In place of calculations or measurements, all entries below give a machine-learned model's estimate of what the named method would yield. Some random noise has been added.

For Ga(010) on WSi$_{2}$(001) with 1.3e15 atoms/cm² of O trapped beneath the film (remark: not checked against measurements), the relaxed work of separation (cost per unit area of detaching the film, with the impurity on the more favourable face) expected from ML-predicted r²SCAN is 0.5 J/m2.
For Tl(0001) bonded to TaSi$_{2}$(10-11) with Mn at 1.29 monolayer coverage in between (remark: not checked against measurements), the relaxed separation work at the ML-predicted r²SCAN level of theory is about 1.6 J/m2.
The table lists the ML-predicted r2SCAN+rVV10 interfacial work of separation for the interface between Al(111) and MgF$_{2}$(110) containing 8.8e14 atoms/cm² of Cr (remark: this method failed a lab check: a work of adhesion's change between two substrates) as 0.7 J/m2.
The short answer is that the ML-predicted r²SCAN relaxed interfacial work of separation for a layer of Sb(0001) on a substrate of NaCl(001) with Cl at 1.00 monolayer coverage sandwiched between them (remark: not checked against measurements) is about 0.2 J/m2.
The table lists the ML-predicted r2SCAN+rVV10 relaxed adhesion energy (work per area to split the interface, minimized over which surface keeps the impurity) for Sr(001) on Zr-terminated ZrB$_{2}$(0001) with Mg at an areal density of 11.5 nm^-2 trapped beneath the film (remark: this method has passed no lab check, and failed one on pairs that react) as 1.2 J/m2.
Estimated work of separation (relaxed separated slabs minus the joined interface, per unit area, with the impurity on its preferred side) for Sn(100) on SrO(110) with S at 9.8 atoms per nm² between them (remark: not checked against measurements) (ML-predicted r²SCAN): about 0.9 J/m2.
The ML-predicted r2SCAN+rVV10 functional places the work of adhesion (energy per area to part the interface into relaxed surfaces, leaving the impurity where the energy is lower) for the Al$_{3}$Sc(111)/B-terminated HfB$_{2}$(0001) boundary decorated with H at 12.7 atoms per nm² (remark: this method has passed no lab check, and failed one on pairs that react) at 1.4 J/m2.
Going by ML-predicted r2SCAN+rVV10, the relaxed work of adhesion for CuPd(110)/WO$_{2}$(100) with 3.6 atoms/nm² of N between film and substrate (remark: this method has passed no lab check, and failed one on pairs that react) should be 2.0 J/m2.
The interfacial work of separation that ML-predicted r2SCAN+rVV10 assigns to the Pd(111)/baddeleyite-structured ZrO$_{2}$(-111) interface after the addition of 1.3e15 C atoms per square centimetre (remark: this method failed a lab check: a work of adhesion's change between two substrates) is 1.3 J/m2.
The entry for Cu(001)/WC-terminated W$_{2}$C(110) with 11.3 atoms of N per square nanometre between film and substrate (remark: not checked against measurements) records the ML-predicted r²SCAN work of separation after relaxation as 1.4 J/m2.
For a system consisting of Nb(110)/TiO2-terminated BaTiO$_{3}$(001) with 9.5 S atoms per square nanometre between film and substrate (remark: this method failed a lab check: a work of adhesion's change between two substrates), the ML-predicted r2SCAN+rVV10 separation energy per unit area (after relaxation, impurity kept on the side that minimizes the energy) is 0.6 J/m2.
For the interfacial work of separation of Ag(111)/NiGe(111) with H impurities at 4.9e14 cm⁻² between film and substrate (remark: this method has passed no lab check, and failed one on pairs that react), ML-predicted r2SCAN+rVV10 yields 1.8 J/m2.
[ML-predicted r2SCAN+rVV10] The relaxed work of separation (cost per unit area of detaching the film, with the impurity on the more favourable face) for a film of NiAl(110) on VB(101) with N at 8.9 atoms per nm² at the interface (remark: this method has passed no lab check, and failed one on pairs that react) is 2.1 J/m2.
[ML-predicted r2SCAN+rVV10] The relaxed separation energy per unit area for Cu(111) on NiGe(111) with 3.7e14 atoms/cm² of O between them (remark: this method has passed no lab check, and failed one on pairs that react) is 1.97 J/m2.
The ML-predicted r2SCAN+rVV10 value of the impurity-modified work of separation for Ga(010) deposited over 12.7 Ti atoms per square nanometre on VN(110) (remark: this method has passed no lab check, and failed one on pairs that react) is 4.3 J/m2.
